| Crystal | Symmetry | System | Functional | Remark | Result |
|---|---|---|---|---|---|
| NbSe2–ML SnSe2 interface | - | - | ML-r²SCAN+rVV10 with HSE06 band edges | this method failed a lab check | n-type SBH 0.61 eV |
| Sr18Y2Sc9SiHg24(101) surface | I-4, #82 | - | ML-DFT (r2SCAN) | - | E_vac − E_F 2.87 eV |
| Pd7Se2(10-1) (P2_1/c) on top of GdScO3(100) (Pnma) | - | - | ML-r²SCAN+rVV10 | this method failed a lab check | interface separation energy 1.28 J/m2 |
| Ca8Zn2P(132) surface | C2/m, #12 | - | ML-DFT (r2SCAN) | - | ΔE_H* (r2SCAN) -0.91 eV |
| Sc2CoAl(331) surface | Fm-3m, #225 | - | ML-DFT (r2SCAN) | - | E_vac − E_F 3.60 eV |
| Ga2SeS2(001) surface | I4_1md, #109 | from the bulk band edges | ML-r²SCAN+rVV10 | - | ionization potential 6.08 eV |
| monolayer HfSe2 on Ta2Se | - | - | ML-r²SCAN+rVV10 with HSE06 band edges | this method failed a lab check | n-type SBH 0.18 eV |
| Ti15Nb5Fe12 | P4/ncc, #130 | - | ML-DFT (r2SCAN) | - | ΔE_f -0.13 eV per atom |